# Machine-learning estimates for real and hypothetical materials (not simulated directly)

formula	symmetry	system	theory	oxygen adsorption energy calculated with the HSE06 hybrid functional [eV]
Al-Co-Sn compound AlCoSn2	P6/mmm	(0001) face	an ML model of the study of adsorption in HSE06 (starting from r2SCAN+rVV10's structures)	0.5